1. NbRuBa₂O₆ (space group Fm3̄m, #225): ML-DFT-r2SCAN (remark: without LO-TO splitting) top zone-centre optical mode 764 1/cm
2. Rb2GeS3 (space group C2/m): ML-r2SCAN+rVV10 (remark: without LO-TO splitting) top zone-centre optical mode 441 1/cm
3. TiMo6P7 (space group P-62m): ML-DFT-r2SCAN (remark: without LO-TO splitting) top zone-centre optical mode 452 1/cm
4. InTe₃ (space group Im3̄, #204): ML-r2SCAN+rVV10 (remark: without LO-TO splitting) top zone-centre optical mode 146 1/cm
5. Hf₂RaBa₂O₇ (space group C2/c, #15): ML-DFT-r2SCAN (remark: without LO-TO splitting) top zone-centre optical mode 743 1/cm
6. InSr₂O₃Br (space group P321, #150): ML-DFT-r2SCAN (remark: without LO-TO splitting) top zone-centre optical mode 605 1/cm
7. Sr₃Ba₃B₂N₆ (space group Pmma, #51): ML-DFT-r2SCAN (remark: without LO-TO splitting) top zone-centre optical mode 1704 1/cm
8. Be2GeON2 (space group Cc): ML-DFT-r2SCAN (remark: without LO-TO splitting) top zone-centre optical mode 909 1/cm
9. PdSn₂Sb₂ (space group Cmcm, #63): ML-r2SCAN+rVV10 (remark: without LO-TO splitting) top zone-centre optical mode 175 1/cm
10. Y2Ni2O5 (space group I4/mmm): ML-r2SCAN+U (remark: without LO-TO splitting) top zone-centre optical mode 680 1/cm
11. BeCN₂ (space group Pbcm, #57): ML-r2SCAN+rVV10 (remark: without LO-TO splitting) top zone-centre optical mode 2044 1/cm
12. Co₆Mg₃Si₉B (space group P6₃/mmc, #194): ML-DFT-r2SCAN (remark: without LO-TO splitting) top zone-centre optical mode 629 1/cm
13. ZrAg₄Te₄ (space group I4̄2m, #121): ML-r2SCAN+rVV10 (remark: without LO-TO splitting) top zone-centre optical mode 214 1/cm
14. CsLiSO4 (space group Pnma): ML-DFT-r2SCAN (remark: without LO-TO splitting) top zone-centre optical mode 1199 1/cm
15. Ga₁₀As₇P₃ (space group P4₁2₁2, #92): ML-r2SCAN+rVV10 (remark: without LO-TO splitting) top zone-centre optical mode 368 1/cm
16. Fe₂BaS₃ (space group Pmc2₁, #26): ML-r2SCAN+rVV10 (remark: without LO-TO splitting) top zone-centre optical mode 392 1/cm
17. Na₂SnSe₂O₈ (space group R3̄m, #166): ML-DFT-r2SCAN (remark: without LO-TO splitting) top zone-centre optical mode 884 1/cm
18. Cs3KLu4H16 (space group Pnma): ML-DFT-r2SCAN (remark: without LO-TO splitting) top zone-centre optical mode 1608 1/cm
19. Ba₃Gd₂O₇ (space group C2/m, #12): ML-DFT-r2SCAN (remark: without LO-TO splitting) top zone-centre optical mode 734 1/cm
20. Ba4Ra2Mg3Te3O18 (space group P-1): ML-DFT-HSE06 (remark: without LO-TO splitting) top zone-centre optical mode 745 1/cm
21. ZnCdF₆ (space group R3̄, #148): ML-DFT-r2SCAN (remark: without LO-TO splitting) top zone-centre optical mode 534 1/cm
22. Sr₇BaTe₈Se₂S₁₄ (space group P2₁, #4): ML-r2SCAN+rVV10 (remark: without LO-TO splitting) top zone-centre optical mode 362 1/cm
23. BaMg2(BO3)2 (space group P-1): ML-DFT-r2SCAN (remark: without LO-TO splitting) top zone-centre optical mode 1332 1/cm
24. Pb₃Sn₃Br₄Cl₈ (space group P1̄, #2): ML-r2SCAN+rVV10 (remark: without LO-TO splitting) top zone-centre optical mode 231 1/cm
25. CsSbWO₆ (space group Ima2, #46): ML-DFT-r2SCAN (remark: without LO-TO splitting) top zone-centre optical mode 925 1/cm
26. VBa₂O₃ (space group Immm, #71): ML-r2SCAN+U (remark: without LO-TO splitting) top zone-centre optical mode 469 1/cm
27. PbMnH2Cl8 (space group C2/m): ML-r2SCAN+U+rVV10 (remark: without LO-TO splitting) top zone-centre optical mode 1817 1/cm
28. Sr2BN3 (space group P-1): ML-DFT-r2SCAN (remark: without LO-TO splitting) top zone-centre optical mode 1637 1/cm
29. Na2Sr2(CO3)3 (space group Amm2): ML-DFT-r2SCAN (remark: without LO-TO splitting) top zone-centre optical mode 1523 1/cm
30. Ga₄RhRu₂Y (space group R3̄m, #166): ML-DFT-r2SCAN (remark: without LO-TO splitting) top zone-centre optical mode 255 1/cm
31. Cs3NbSe4 (space group Pnma): ML-r2SCAN+rVV10 (remark: without LO-TO splitting) top zone-centre optical mode 317 1/cm
32. ZrPtTeO6 (space group P-31c): ML-DFT-r2SCAN (remark: without LO-TO splitting) top zone-centre optical mode 682 1/cm